Compound, Symmetry, Case, Functional, Remark, Result
a-Al0.43Pb0.37Ge0.11Ti0.09O1.415, -, -, ML-DFT-r2SCAN, a learned potential made the glass, static relative permittivity 13.7
CeSrNa2O4(11-3), #10, -, ML-DFT-r2SCAN, -, E_vac − E_VBM 4.13 eV
Fm-3m SrF2(111) on P6322 SrTa4O11(10-12), -, -, ML-r²SCAN+rVV10 with HSE06 band edges, -, ΔEv (film relative to the substrate) -2.38 eV
RhNiSr2O6(111), #225, from the bulk band edges, ML-DFT-HSE06, -, E_vac − E_VBM 5.40 eV
SiP4CN4, #223, V_N, ML-r²SCAN with HSE06 band edges, further charges may be stable, (+/0) charge transition level above the VBM 1.69 eV
GaYO3(101), #62, -, ML-DFT-r2SCAN, -, E_surf 1.59 J/m^2
Mn4YGaGe4(102), #123, -, ML-DFT-r2SCAN, -, E_surf 1.06 J/m^2
Be11Li13N12, #156, -, ML-DFT-r2SCAN, -, shear modulus 115 GPa
LaIr2Al2, P4/mbm, -, ML-DFT-r2SCAN, -, Drude plasma energy ħΩ_p 4.46 eV
ThN(111) on a 4H SiC(11-20) substrate, -, -, ML-r²SCAN+rVV10 with HSE06 band edges, this method failed a lab check, n-type barrier height 1.70 eV
C3H9N9O2, #4, -, ML-DFT-HSE06, -, optical permittivity ε_opt 2.62
Cd2Si2AsP3(40-1), #5, -, ML-r²SCAN+rVV10, -, E_surf 0.94 J/m^2
CuScBaS3, #63, -, ML-r²SCAN+rVV10, without LO-TO splitting, top zone-centre optical mode 328 cm-1
"amorphous aluminum strontium silicon oxide (Sr/(Al+Sr+Si) = 0.19, Si/(Al+Sr+Si) = 0.17)", -, -, ML-r²SCAN with HSE06's shift, a learned potential made the glass; this method failed a lab check, predicted Tauc band gap 5.73 eV
film of Pt3Si(10-1) on 4H SiC(11-20), -, -, ML-r²SCAN+rVV10, this method failed a lab check, separation work 3.23 J/m^2
Mn3CaO5, #43, -, ML-r²SCAN+U, -, formation enthalpy -2.32 eV/atom
TiZr/SiO2, -, -, ML-DFT-r2SCAN, a learned potential made the glass, W_sep (unrelaxed) 3.38 J/m^2
Mg2LuS3(10-12), #164, -, ML-r²SCAN+rVV10, -, E_surf 0.72 J/m^2
Cu2PoO4, #141, -, ML-DFT-r2SCAN, -, mh 4.0 m0
interface of InGaP (In fraction 0.8125) with In0.5Al0.1875Ga0.3125As0.8125Sb0.1875 (substrate: InP(001)), -, -, ML-HSE06 with spin–orbit coupling, this method failed a lab check, ΔEv (first layer relative to the second layer) -0.54 eV
PbPtZr3Sr4O13, #62, -, ML-DFT-r2SCAN, -, predicted electronic band gap 2.32 eV
Ba3Cd on amorphous HfO2, -, -, ML-DFT-r2SCAN, a learned potential made the glass, W_sep (unrelaxed) 2.36 J/m^2
Cr2AlYCa2O7, #46, -, ML-DFT-HSE06, -, predicted electronic band gap 2.89 eV
film of SrNb4O6(001) on InSe(0001) [P63/mmc], -, -, ML-r²SCAN+rVV10, this method failed a lab check, separation work 0.66 J/m^2